## TlNiInCl₆ (space group P312, no. 149)
ML-HSE results
predicted band gap Eg: 3.80 eV

## CsTbMgTe₃ (space group Cmcm, no. 63)
ML-G0W0 with spin-orbit coupling results
remark: 4f levels left out
predicted band gap Eg: 2.91 eV

## SrSi₂Tl₂ (space group Pnma, no. 62)
ML-HSE results
predicted band gap Eg: 0.00 eV

## U₃Ti₃Mo₄B₂₀ (space group P2/m, no. 10)
ML-HSE results
predicted band gap Eg: 0.00 eV

## La₄AlN₄Cl₃ (space group Amm2, no. 38)
ML-HSE results
predicted band gap Eg: 2.74 eV

## SrC₂P₂ (space group P4₂mc, no. 105)
ML-HSE results
predicted band gap Eg: 1.58 eV

## rubidium tetrathiotungstate (space group C2/m, no. 12)
ML-GW (G0W0 from r2SCAN) results
predicted band gap Eg: 3.76 eV

## digallium tetrachloride (space group Pnna, no. 52)
ML-HSE results
predicted band gap Eg: 4.58 eV

## BaCa₆Te₆ (space group P6̄, no. 174)
ML-HSE results
predicted band gap Eg: 0.59 eV

## CaHfAuAs₂ (space group P6₃mc, no. 186)
ML-HSE results
predicted band gap Eg: 0.00 eV

## Mn2Tl2H2SeSO10 (space group P21/c)
ML-HSE results
predicted band gap Eg: 4.33 eV

## KNa₃Ag₄(O₂)₄ (space group P3̄m1, no. 164)
ML-DD-r2SCANH results
predicted band gap Eg: 2.91 eV

## SrLa₂Se₂O₂ (space group I2₁2₁2₁, no. 24)
ML-HSE results
predicted band gap Eg: 3.37 eV

## Ce2Y2Al6SiS17 (space group P21/c)
ML-HSE results
predicted band gap Eg: 3.37 eV

## Cs2PtBrCl5 (space group I4mm)
ML-HSE results
predicted band gap Eg: 2.82 eV

## Ca10Si3O12(MoO4)3F2 (space group P-6)
ML-HSE results
predicted band gap Eg: 4.70 eV